* AlGaAs₂ (100) (P4̄m2) [zincblende (110)]/Cr₃Si (111) (Pm3̄n): ML-r2SCAN+rVV10 (remark: this method failed a lab check) ideal work of separation 2.82 J m-2
* TlTaWO₆ (Ima2, #46), Fe at the Tl position (FeTl): ML-r2SCAN with HSE06 band edges (remark: further charges may be stable) (+/0) charge transition level above the VBM 2.97 eV
* crystalline Ni₃Tc/Al₂O₃ gate stack: ML-r2SCAN (remark: a learned potential made the glass; this method failed a lab check) EWF 4.75 eV
* La3Al8Zn4Pd8 (P-31m): ML-r2SCAN ω_p 4.14 eV
* SeO₂ (100) (P4₂/mbc) covered by Ga₂O₃ (011̄2) (R3̄c): ML-r2SCAN+rVV10 with HSE06 band edges valence band discontinuity ΔE_v (positive if higher in Ga₂O₃) 0.91 eV
* CsBiS₂ (R3̄m, #166): ML-r2SCAN optical dielectric constant calculated with r2SCAN 7.12
* amorphous Ba62Ti17Zr14Bi7 oxide: ML-r2SCAN+rVV10 (remark: a learned potential made the glass) mass density 5.40 g/cm3
* Cu (110) (Fm3̄m)/Ca₂AsI (0001) (R3̄m), fit 3: ML-r2SCAN+rVV10 (remark: this method failed a lab check) ideal work of separation 0.48 J m-2
* a-SiO₂/(Li,Sn)O_x/a-HfO₂ (Li:Sn = 75:25 in the interlayer): ML-r2SCAN (remark: a learned potential made the glass; this method failed a lab check; the HfO2 is largely crystalline) Vth change -0.705 V
* Li2Ca2MgSn2Te6 (R-3m): ML-r2SCAN optical dielectric constant calculated with r2SCAN 9.5
* SrSeO3 (P21/m), Cl on O's site: ML-r2SCAN with HSE06 band edges (remark: further charges may be stable) (0/-) charge transition level above the VBM 3.10 eV
* Ba4Li4ThBi4Cl (P1): ML-r2SCAN+rVV10 ω_p 1.03 eV
* Fm-3m NaBr(100) on P21/m ZrS3(001): ML-r2SCAN+rVV10 (remark: this method failed a lab check) ideal work of separation 0.22 J m-2
* BiZrRuO6 (P312): ML-r2SCAN+U (remark: without LO-TO splitting) highest Γ-point phonon frequency 676 1/cm
* CaMn₈Cr₂O₂₅ (P3̄, #147): ML-HSE06 E_f -1.63 eV atom⁻¹
* ZnSeO₃·2H₂O (P2₁/c, #14), T/K = 300: ML-r2SCAN lattice thermal conductivity κ_l in the absence of isotopic disorder 2.03 W/m·K
* TaPt₂ on a GaN (101̄0) substrate: ML-r2SCAN with HSE06 band edges (remark: this method failed a lab check) Schottky barrier Φ_n 0.90 eV
* NiBi₂ on an InGaAs₂ (110) substrate: ML-r2SCAN with HSE06 band edges (remark: this method failed a lab check) Schottky barrier Φ_n 0.02 eV
* CaSbCu₂ (P4/mmm, #123): ML-r2SCAN ω_p 5.07 eV
* Na₄HfZrNi₂O₈ (P4, #75): ML-r2SCAN estimated band-gap energy 2.54 eV
* a-Zr₂₀.₂Al₁₁.₈Hf₆.₁O₄₄.₅N₁₇.₃: ML-r2SCAN+rVV10 (remark: a learned potential made the glass) formation energy -2.95 eV atom⁻¹
* Pd₃Sn (100) (Pm3̄m)/BaAl₂Te₄ (100) (P4/nbm), fit 2: ML-r2SCAN+rVV10 with HSE06 band edges (remark: this method failed a lab check) Schottky barrier Φ_n 0.70 eV
* Ti₃C₂Cl₂/ZrS₂ monolayer: ML-r2SCAN+rVV10 rigid work of separation 0.25 J m-2
* Zr₄CuGe (P4/mcc, #124): ML-r2SCAN estimated band-gap energy 0.00 eV